Machine-learning estimates, not calculations

crystal, space group, system, method, remark, result
3C-SiC, -, one Ag atom in place of a host Si atom and the H interstitial on neighbouring sites, surrogate HSE06, -, complex binding energy for total charge -2 2.76 eV
quartz-type GeO2, -, first-neighbour pair formed by the Mo_Ge substitutional defect and P occupying one Ge site, estimated HSE06, shallow levels aren't counted, transition level below conduction band (+3/+2) 3.6 eV
hexagonal La2O3, -, first-neighbour pair formed by substitutional Y on the La site and Re occupying one La site, ML-HSE06, -, charge-conserving binding energy for Re_La(-1) + Y_La(0) → Re_La–Y_La(-1) 0.15 eV
Nb, Im-3m, "Nb-site As with an adjacent Nb vacancy, bcc", surrogate r2SCAN, -, migration barrier 1.11 eV
SiGe, F-43m, "Y in interstitial configuration [+1], ordered zinc-blende", ML-predicted HSE06, -, long-range migration barrier 1.77 eV
tetragonal SnO, -, complex of a single K atom replacing Sn and Nb occupying one Sn site at nearest-neighbour separation, ML-predicted HSE06, -, reaction energy gain for K_Sn(-1) + Nb_Sn(+1) → K_Sn–Nb_Sn(0) 0.29 eV
"crystalline InGaZnO4, with Ga and Zn ordered in rows", -, nearest-neighbor pair of a missing zinc atom and a V_In vacancy, ML-predicted HSE06, shallow levels aren't counted, -4/-5 thermodynamic level (from VBM) 2.47 eV
HfZrO4, Pc, "Be_Hf-K_Hf complex, an ordered alloy", ML-estimated HSE06, shallow levels aren't counted, ε(-3/-5) measured down from the conduction band edge 3.08 eV
bulk hexagonal BN, -, substitutional Zn on the B site in the first coordination shell of interstitial Ni, estimated HSE06, shallow levels aren't counted, transition level above valence band (0/-1) 3.66 eV
zinc-blende AlAs, -, molybdenum in place of one aluminum atom beside beryllium replacing an aluminum atom, ML-HSE06, shallow levels aren't counted, location of ε(0/-1) above the valence band edge 1.49 eV
rock-salt MgO, -, missing magnesium atom paired with an iron atom at an interstitial site, ML-HSE06, -, reaction energy gain for v_Mg(-2) + Fe_i(0) → v_Mg–Fe_i(-2) 0.79 eV
θ-Al2O3, -, vacant O site next to Na occupying one Al site, ML-HSE06, shallow levels aren't counted, 0/-2 charge-state transition energy above the VBM 4.75 eV
WSe2, P63/mmc, "Ni migration by the interstitial mechanism, bulk 2H, charge +1", ML-r2SCAN, -, diffusion barrier 0.92 eV
hafnon (HfSiO4), -, one C atom in place of a host O atom and Ag at a site normally held by Hf side by side, surrogate HSE06, shallow levels aren't counted, "+5/+3 level, VBM-referenced 1.28 eV"
low quartz (silicon dioxide), -, rhenium at the silicon position neighboring vanadium in an interstitial position, surrogate HSE06 hybrid DFT, -, "pairing energy (E_F = E_v + E_g/2, isolated defects minus complex) 0.95 eV"
WS2, -, "diffusing Y interstitials, q = +3, bulk 2H", ML-predicted HSE06, -, energy barrier for diffusion (excluding formation) 1.55 eV